# Predictions of a model fitted to DFT for real and hypothetical materials

ML-r2SCAN meta-GGA run on orthorhombic Au15Cu2AlLa18(110) surface (No. 74) finished: E_vac − EF = 2.82 eV
ML-r2SCAN meta-GGA run on Ge2TeS (R-3m), (10-14) surface finished: surface energy σ = 0.12 J/m2